## cubic Ni31ZnO32 (space group No. 221)
ML-DFT-r2SCAN results
formation energy per atom: -1.24 eV atom⁻¹

## tetragonal MoCo2Ru (space group No. 123)
ML-DFT-r2SCAN results
estimated bandgap energy: 0.00 eV

## SrBeSn2As4 (space group I-4), interstitial H
ML-DFT-HSE06 results
remark: further charges may be stable
(+/0) thermodynamic transition level above the valence band edge: 0.59 eV

## amorphous Ti25Sb8Ge8Te59
ML-r2SCAN+rVV10 results
remark: a learned potential made the glass
gravimetric density: 5.35 g/cc

## Si2PBr4Cl (space group C2)
ML-r2SCAN+rVV10 results
bulk modulus: 9.3 GPa

## monolayer BiOBr on PtTe
ML-r2SCAN+rVV10 with HSE06 band edges results
remark: this method failed a lab check
φ_Bn: -0.04 eV

## SnO(001)/monoclinic HfZrO4(10-2) [ferroelectric hafnia (210)]
ML-r2SCAN+rVV10 results
remark: this method failed a lab check
work per unit area to separate the interface into two free surfaces: 0.55 J/m^2

## MnN3O2F (space group R3m)
ML-r2SCAN+rVV10 results
shear modulus of elasticity: 7.5 GPa

## hexagonal V3Sb2S6 (space group No. 193), neutral missing vanadium atom, in the vanadium-rich limit
ML-r2SCAN+rVV10 results
defect formation energy: 4.11 eV

## Pna21 BiInO3(010) on P42/mnm GeO2(110), fit 3
ML-r2SCAN+rVV10 results
remark: this method failed a lab check
work per unit area to separate the interface into two free surfaces: 1.72 J/m^2

## Sr2Ni3IrSb4 (space group P-4m2)
ML-DFT-r2SCAN results
plasma frequency ω_p: 3.74 eV

## amorphous Si33Ge7Te37Se23
an ML model of a learned potential results
specific mass: 3.87 g/cc

## Bi2TeSe2S4 (space group C2/m), (40-1) surface
ML-r2SCAN+rVV10 results
surface formation energy: 0.28 J/m^2

## triclinic ScMo2SbO9 (space group No. 2), Sb on the Sc site
ML-DFT-HSE06 results
remark: further charges may be stable
(0/-) thermodynamic transition level above the valence band edge: 3.40 eV

## solid solution of potassium in platinum at a temperature of 650 K
ML-DFT-r2SCAN results
grain boundary segregation free energy: -1.29 eV

## tetragonal ytterbium orthovanadate (YbVO4) (space group No. 88), (101) face
ML-DFT-r2SCAN results
ionisation energy: 6.67 eV